Rough figures, taken from calculations and perturbed at random

At the approximate HSE06 level, C on O's site next to interstitial F in monoclinic ZrO2 (remark: C_O–F_i(+4) can rearrange into a lower defect; C_O–F_i can rearrange into a lower defect; C_O(+6) may not be converged; F_i(+1) can rearrange into a lower defect; F_i can rearrange into a lower defect) shows a pair binding energy for a Fermi level at the host's own trapped hole's level of -2.17 eV.
According to approximate HSE06, a complex of the O_Se substitutional defect and substitutional Re on the W site at nearest-neighbour separation in bulk 2H-WSe2 (remark: the donor level of Re_W is probably too deep) has a binding energy (Fermi level at the valence band's top) of -0.49 eV.
According to approximate HSE06, substitutional Al on the Zr sublattice paired with W in place of one Hf atom in Hf0.5Zr0.5O2 in hafnia's polar orthorhombic form, with Hf and Zr in alternate (001) planes has a complex binding energy for total charge -2 of 0.42 eV.
According to approximate HSE06, a complex of a B atom occupying a Ga site and a Ga vacancy in wurtzite GaN (space group P63mc) (remark: B_Ga–v_Ga(+2) can rearrange into a lower defect; the host may rearrange around B_Ga–v_Ga(+2); B_Ga–v_Ga can rearrange into a lower defect) has a binding energy evaluated at the valence band's top of 0.55 eV.
At the approximate HSE06 level, interstitial O adjacent to the P_Si substitutional defect in β-Si3N4 (space group P63/m) (remark: the host may rearrange around P_Si–O_i(-3); the host may rearrange around O_i(-2)) shows a complex binding energy, P_Si(-1) + O_i(-2) → P_Si–O_i(-3) of -0.03 eV.
At the approximate HSE06 level, a Te atom occupying a Si site paired with a Te atom occupying a Si site in silicon shows a binding energy (positive if they attract) (between neutral defects) of 0.83 eV.
According to approximate HSE06, copper at a gallium site beside a C_As substitution in zinc-blende GaAs (space group F-43m) (remark: C_As–Cu_Ga(0) may not be converged) has an energy lowering upon pairing, C_As(-1) + Cu_Ga(0) + h⁺ → C_As–Cu_Ga(0) of -0.2 eV.
According to approximate HSE06, phosphorus substituting for carbon beside a Be_C substitution in cubic diamond (C) has a binding energy for E_F pinned at mid-gap of 1.97 eV.
According to approximate r2SCAN, the interstitial Mg atom in the +2 charge state in quartz-type GeO2 has a migration enthalpy (along [0 0 1]) of 0.05 eV.
According to approximate HSE06, the V_O-H_i pair in HfSiO4 (space group I41/amd) has a binding energy of the complex formed via v_O(+2) + H_i(+1) → v_O–H_i(+3) of -0.19 eV.
At the approximate HSE06 level, C on O's site next to Mg on Ga's site in β-Ga2O3 (remark: the host may rearrange around C_O–Mg_Ga(+1)) shows a ε(+2/+1) referenced to the valence band edge of 2.24 eV.
At the approximate HSE06 level, the 1NN complex of interstitial F with P substituting for C in 4H-SiC (remark: P_C–F_i(+2) is lower with its parts further apart) shows a transition level above valence band (+2/0) of 0.41 eV.
According to approximate r2SCAN, interstitial Zr diffusion in GaSb (space group F-43m) (zinc-blende, charge +1, unpaired electrons: 3) (remark: If the spin changes on the way, to 1 unpaired electrons, the barrier in r2SCAN could be as low as 1.47 eV) has a migration energy (in all three dimensions) of 1.71 eV.
At the approximate HSE06 level, the Hf_Al-Ti_Al complex in wurtzite AlN shows a thermodynamic charge transition level (+1/0) from the valence band of 4.05 eV.
At the approximate r2SCAN level, interstitial sodium diffusion in Cu2O (space group Pn-3m) (cuprite, charge +1) shows a migration energy (in all three dimensions) of 0.23 eV.
At the approximate HSE06 level, a nearest-neighbor pair of a hydrogen atom at an interstitial site and oxygen at a phosphorus site in ZB InP shows a complex binding energy with E_F at the valence band's top of 0.92 eV.